{"formula": "Cs1 Na1 O7 Rb2 V2", "sg": "C2/m", "xc": "ML-r2SCAN", "electron band mass [m0]": 6.3}
{"formula": "Eu2 O6 Sb1 Ta1", "sg": "P21/c", "xc": "ML-r2SCAN+U", "electron band mass [m0]": 1.10}
{"formula": "S4 Si1 Sr2", "sg": "Fddd", "xc": "ML-r2SCAN+rVV10", "electron band mass [m0]": 0.68}
{"formula": "Br6 Pt1 Zn1", "sg": "C2", "xc": "ML-r2SCAN+rVV10", "electron band mass [m0]": 1.81}
{"formula": "Rb5 S4 Tl1", "sg": "Pmmn", "xc": "ML-r2SCAN+rVV10", "electron band mass [m0]": 0.45}
{"formula": "Ag2SiS3", "sg": "Cc", "xc": "ML-r2SCAN, without spin-orbit coupling, over all directions", "electron band mass [m0]": 0.253}
{"formula": "Br2 Cl4 Na2 Se1", "sg": "I4/m", "xc": "ML-r2SCAN+rVV10", "electron band mass [m0]": 0.72}
{"formula": "Gd1 H1 I2", "sg": "P63/mmc", "xc": "ML-r2SCAN+rVV10", "electron band mass [m0]": 5.7}
{"formula": "Cu1 O8 Sm1 Tc2", "sg": "P-1", "xc": "ML-r2SCAN", "electron band mass [m0]": 3.1}
{"formula": "Cd1 Mg1 S1 Se1", "sg": "Cm", "xc": "ML-r2SCAN", "electron band mass [m0]": 0.208}
{"formula": "Ge1 O3 Sn1", "sg": "C2/c", "xc": "ML-r2SCAN", "electron band mass [m0]": 0.65}
{"formula": "Al4 Ba8 O14", "sg": "Aea2", "xc": "ML-r2SCAN", "electron band mass [m0]": 0.64}
{"formula": "Ac1 Ag6 Cl19 Te4", "sg": "R3", "xc": "ML-r2SCAN+rVV10", "electron band mass [m0]": 3.9}
{"formula": "Rb3ScSe3", "sg": "P213", "xc": "ML-r2SCAN+rVV10", "electron band mass [m0]": 2.9}
{"formula": "Ac2 In30 Pu1 S30", "sg": "Cm", "xc": "ML-r2SCAN", "electron band mass [m0]": 1.55}
{"formula": "PuTaNbO7", "sg": "I41md", "xc": "ML-r2SCAN", "electron band mass [m0]": 10.0}
{"formula": "Bi1 Cl12 Cs1 Ga1 Ta1", "sg": "Pnma", "case": "carriers: electrons", "xc": "ML-HSE06 with spin-orbit coupling where it matters, over all directions", "electron band mass [m0]": 5.7}
{"formula": "Cl9 Co5 I3 Li38 O22", "sg": "Im-3m", "xc": "ML-r2SCAN", "electron band mass [m0]": 10.2}
{"formula": "Fe1 Nd3 S7 Tl1", "sg": "P21", "xc": "ML-r2SCAN", "electron band mass [m0]": 4.0}
{"formula": "Bi2O(SeO4)2", "sg": "P-1", "xc": "ML-r2SCAN", "electron band mass [m0]": 1.37}
{"formula": "Br7 S1 Sb3", "sg": "C2", "xc": "ML-r2SCAN+U+rVV10", "electron band mass [m0]": 0.66}
{"formula": "OsS2F12", "sg": "Fdd2", "xc": "ML-r2SCAN+rVV10", "electron band mass [m0]": 43}
{"formula": "Cl6 Co1 Ge1 Tl1", "sg": "P312", "xc": "ML-r2SCAN+rVV10", "electron band mass [m0]": 16.1}
{"formula": "CaAlHgF8", "sg": "Pmmn", "xc": "ML-r2SCAN", "electron band mass [m0]": 10.6}
{"formula": "I2 Mg1", "sg": "P-62m", "xc": "ML-r2SCAN+rVV10", "electron band mass [m0]": 0.50}
{"formula": "F6 Ge3 Zn1", "sg": "Fmmm", "xc": "ML-r2SCAN", "electron band mass [m0]": 0.77}
{"formula": "Sr2NF", "sg": "R3m", "xc": "ML-r2SCAN", "electron band mass [m0]": 0.40}
{"formula": "Ca2 O2 S2 Zr1", "sg": "C2/m", "xc": "ML-r2SCAN", "electron band mass [m0]": 0.92}
{"formula": "Gd1 O8 P2 Rb3", "sg": "P-3m1", "xc": "ML-r2SCAN+rVV10", "electron band mass [m0]": 9.1}
{"formula": "C10H11BrO3", "sg": "Cc", "xc": "ML-r2SCAN+rVV10", "electron band mass [m0]": 6.9}
{"formula": "Cl6 Cs1 Rb2 Y1", "sg": "P21/c", "xc": "ML-r2SCAN+rVV10", "electron band mass [m0]": 3.4}
{"formula": "Br15 I1 Sn6 Tl4", "sg": "I4/mcm", "xc": "ML-r2SCAN+rVV10", "electron band mass [m0]": 0.46}